rhombohedral LuScPtSi3C3Bi (R3, rhombohedral); ML-r²SCAN; Young's modulus (Y) 162 GPa
rhombohedral ZnZr12C8O8 (R-3m, rhombohedral); ML-r²SCAN; Young's modulus (Y) 199 GPa
Ca2CdSn3AsP5 (Cmc21); ML-r2SCAN+rVV10; Young's modulus (Y) 65 GPa
Si3NiSn2O9 (P-3m1); ML-r2SCAN+U; Young's modulus (Y) 94 GPa
hexagonal TaY2 (P6/mmm, hexagonal); ML-r²SCAN; Young's modulus (Y) 94 GPa
orthorhombic K3Y(FeO3)2 (Pnnm, orthorhombic); ML-r2SCAN+rVV10; Young's modulus (Y) 99 GPa
rhombohedral Zn9Sb6S (R-3m, rhombohedral); ML-DFT-LDA; Young's modulus (Y) 64 GPa
monoclinic Y4RuRh2 (P2/m, monoclinic); ML-r²SCAN; Young's modulus (Y) 87 GPa
rhombohedral YRh2Ga (R-3m, rhombohedral); ML-GGA-PBEsol; Young's modulus (Y) 162 GPa
Hf2Ru2Al (Immm); ML-r²SCAN; Young's modulus (Y) 133 GPa
NiPdSi (Pnma); ML-r²SCAN; Young's modulus (Y) 177 GPa
rhombohedral PtO2N2 (R-3m, rhombohedral); ML-r2SCAN+rVV10; Young's modulus (Y) 56 GPa